* amorphous Co₀.₆₁Cr₀.₂₂Sn₀.₁₇: ML-r2SCAN (remark: a learned potential made the glass) E_form 0.26 eV/atom
* AsPd₅Pt₅Sn₆ (space group I4̄m2): ML-r2SCAN formation energy -0.49 eV/atom
* Au₃Cu₃Lu₄Se₉(011) surface (space group C2/m): ML-r2SCAN ionization energy 5.16 eV
* SrSiO2(OH)2 (space group Cc): ML-r2SCAN hole mass 7.1 mₑ
* Li₂Mn₂O₁₂S₃ (space group Pbcn), migration of the O vacancy, ion charge: -2, path: the easiest: ML-r²SCAN on a learned potential's paths diffusion barrier 0.77 eV
* Al₂O₃ with a WY overlayer: ML-r2SCAN (remark: a learned potential made the glass) rigid work of separation 3.26 J/m2
* CdS0.125Te0.875/Hg0.375Cd0.625Se0.5625Te0.4375 on CdTe(110): ML-HSE06 + spin-orbit coupling (remark: this method failed a lab check) valence-band offset (first layer minus the second layer) -0.04 eV
* Li2Ni3Si3O10 (space group C2/c): ML-r²SCAN+U shear elastic modulus 65 GPa
* AlO₅ScTi (space group Cmc2₁): ML-HSE06 estimated VBM–CBM gap 4.88 eV
* B₄C₁₇Ti₁₄W₄(0001) surface (space group R3̄m): ML-r2SCAN workfunction 6.58 eV
* amorphous hafnium yttrium lead oxynitride (Y/(Hf+Y+Pb) = 0.11, Pb/(Hf+Y+Pb) = 0.1, N/(N+O) = 0.41): ML-r²SCAN+rVV10 (remark: a learned potential made the glass) E_form -2.75 eV/atom
* K2SeCl4 (space group I4/mmm): ML-r²SCAN+rVV10 formation energy -1.49 eV/atom